Estimated by a model fitted to DFT

Gd<sub>2</sub>BiO<sub>2</sub>(001) on top of MoB<sub>2</sub>(10-14) | ML-estimated r2SCAN+rVV10 | work of interfacial separation: 2.62 J/m2
CoSi<sub>2</sub>(110) on top of Ti<sub>5</sub>Si<sub>3</sub>(10-10) | ML-estimated r2SCAN+rVV10 | work of interfacial separation: 4.45 J/m2